Task: estimate the ML-r2SCAN with HSE06 band edges result for ZrCu5 on SiGe(110) (remark: this method failed a lab check).
Answer: φ_Bn 0.5 eV

Task: estimate the ML-r2SCAN+rVV10 result for monolayer HfSe2 on VTe2.
Answer: unrelaxed separation energy per unit area 0.3 J m⁻²

Task: estimate the ML-r2SCAN+rVV10 with HSE06 band edges result for Ni(001)/B-type pentoxide-structured Ta2O5(111).
Answer: φ_Bn 1.1 eV

Q: What does ML-r2SCAN+rVV10 give for Fe(110)/ilmenite-structured ZnTiO3(0001) (remark: this method failed a lab check)?
A: The work of separation is 1.5 J m⁻².